K₃CuO₃(001) slab (space group P1̄, No. 2), from the bulk band edges
functional: ML-HSE06 hybrid DFT
ionization potential: 3.59 eV

Ga₃Cu₂SbSe₃S₄(101) slab (space group P4/mnc, No. 128), from the bulk band edges
functional: ML-r2SCAN meta-GGA
ionization potential: 5.39 eV

La₃YScCr₃S₁₂ (space group Pnma, No. 62), paired Cr-on-La and La-on-Cr antisites, charge: 0
functional: ML-r2SCAN meta-GGA
energy to exchange two nearby atoms: 3.19 eV

CoPa2TiO8 (space group Cmmm)
functional: ML-r²SCAN+U
mean electron mass: 8.6 electron masses

TiSiPdPt2Au14 (space group I4/mmm), (103) surface
functional: ML-RPBE
adsorption energy of CH3 by RPBE: 0.67 eV

Mg₂CdTe₃ (space group Cc, No. 9), Mn_{Cd}
functional: ML-r²SCAN+rVV10 with HSE06 band edges
remark: further charges may be stable
transition level above valence band (0/-1): 2.69 eV

Nd₃Cu₃Se₄(100) slab (space group I4̄3d, No. 220)
functional: ML-r2SCAN meta-GGA
surface energy: 0.77 J/m²

BaMg4Ga11Ag (space group P-3m1)
functional: ML-r2SCAN meta-GGA
plasma frequency: 5.12 eV